InGaAs (In content 81.25%)/InGaSb (In content 43.75%) heterostructure grown on InP(001) | ML-HSE06 with spin–orbit coupling (remark: this method failed a lab check) | hole barrier from the first layer into the second -0.92 eV
Si0.40625Ge0.59375/GaP on In0.625Ga0.375As0.375P0.625(001) | ML-HSE06 with spin–orbit coupling (remark: this method failed a lab check) | hole barrier from the first layer into the second 0.46 eV
InGaP (In content 56.25%)/AlP heterostructure grown on GaAs(110) | ML-HSE06 with spin–orbit coupling (remark: this method failed a lab check) | hole barrier from the first layer into the second 0.48 eV
In₀.₁₈₇₅Ga₀.₈₁₂₅P₀.₅Sb₀.₅/Al₀.₆₂₅Ga₀.₃₇₅As₀.₇₅Sb₀.₂₅ heterostructure grown on GaAs(001) | ML-HSE06 with spin–orbit coupling (remark: this method failed a lab check) | hole barrier from the first layer into the second 0.39 eV
CdMgS (Cd content 25%)/AlGaAs (Al content 81.25%) heterostructure grown on GaAs(001) | ML-HSE06 with spin–orbit coupling (remark: this method failed a lab check) | hole barrier from the first layer into the second -1.90 eV
SiGe (Ge content 68.75%)/SiGe (Ge content 46.875%) heterostructure grown on Si₀.₅Ge₀.₅(110) | ML-HSE06 with spin–orbit coupling (remark: this method failed a lab check) | hole barrier from the first layer into the second 0.22 eV
Ge/InGaP (In content 68.75%) heterostructure grown on GaAs(001) | ML-HSE06 with spin–orbit coupling (remark: this method failed a lab check) | hole barrier from the first layer into the second 0.90 eV
ZnSTe (Te content 75%)/CdSTe (Te content 6.25%) heterostructure grown on GaSb(001) | ML-HSE06 with spin–orbit coupling (remark: this method failed a lab check) | hole barrier from the first layer into the second 0.86 eV
GaAsSb (Sb content 43.75%)/CdSe heterostructure grown on InP(001) | ML-HSE06 with spin–orbit coupling (remark: this method failed a lab check) | hole barrier from the first layer into the second 1.09 eV
Cd₀.₄₃₇₅Mg₀.₅₆₂₅S₀.₈₇₅Se₀.₁₂₅/ZnSeTe (Te content 18.75%) heterostructure grown on In₀.₆₈₇₅Ga₀.₃₁₂₅P(110) | ML-HSE06 with spin–orbit coupling (remark: this method failed a lab check) | hole barrier from the first layer into the second -1.20 eV
CdTe/Hg₀.₃₇₅Cd₀.₆₂₅S₀.₃₁₂₅Te₀.₆₈₇₅ heterostructure grown on CdTe(001) | ML-HSE06 with spin–orbit coupling (remark: this method failed a lab check) | hole barrier from the first layer into the second -0.10 eV
InGaAs (In content 43.75%)/GaAsP (P content 50%) heterostructure grown on InP(001) | ML-HSE06 with spin–orbit coupling (remark: this method failed a lab check) | hole barrier from the first layer into the second -0.05 eV